At the ML-r2SCAN with HSE06 band edges level, the O-terminated diamond(001)–ScPd<sub>2</sub>Ga interface (remark: this method failed a lab check) shows a barrier height Φ<sub>Bn</sub> of 3.48 eV. According to ML-HSE06 hybrid DFT, Rb3Mn2H9 [R-3c] has an estimated energy band gap of 2.40 eV.